Estimates, from a fitted model

# ML-estimated direct gap [eV]; ML-estimated volume per atom [Å³/atom]; ML-estimated thermal conductivity [W/m·K]
Mn2Hg9Se6Cl10, 2.75 26.4 0.458
BeAs2 (P41212), 1.72 19.08 21.3
Mg0.05Zn0.95In2Se4, 1.89 26.8 2.54
Ca0.2Cd0.8O, 2.58 13.12 4.28
SrZnCl4 (Pbcn), 6.91 26.3 0.98
Ge0.27Sn0.73S, 1.35 23.6 0.92
MoH6Br2O5, 3.20 13.34 1.46
Ba0.55Sr0.45TiO3 (Pm-3m), 3.67 12.37 5.0
EuEr2S4, 1.57 23.5 1.55
TlPtCl3, 2.28 26.1 0.81
Ba2IrNbS6, 1.18 23.2 1.07
Te2Cd3Cl2, 3.00 28.8 0.64
ZnAlGaO4, 5.80 9.97 8.1
Lu2Ni2O5, 3.16 11.21 4.10
Er2Se3O12, 5.82 14.59 2.80
Cs12Fe5Br2O16, 3.13 23.1 1.08
LuN0.9P0.1, 1.20 14.19 6.2
La1.34Bi0.66S3, 1.80 24.3 0.87
AlCr2P3, 0.78 14.77 4.89
Cr0.9Mn0.1N (Fm-3m), 1.09 8.80 10.1
indium selenide bromide, 2.74 30.2 1.58
ZnAg2I4, 2.95 35.1 0.413
SrBaGe (Pnma), 0.54 36.1 0.78
Mo0.98La0.02S2, 1.77 17.85 57
Ca3Bi2S6 (R-3m), 2.23 24.8 1.22
ScCu0.3Ag0.7S2, 2.14 19.46 1.18
GaP0.9Bi0.1, 1.70 21.1 10.4
ZnAl1.26Ga0.74O4, 6.06 9.82 8.5
Tl2Sb2SeO3, 1.72 21.9 0.94
Be6Cd3Ge2Sb4Te17, 1.13 28.4 0.96
GaN0.95C0.05, 3.59 11.44 52
CdPO2I, 3.85 19.95 1.50